Surrogate-model predictions

surrogate r2SCAN+rVV10 gives ZrTe(10$\bar{1}$1) on top of TaAs$_{2}$(20$\bar{1}$) a work of separation of 2.5 J/m².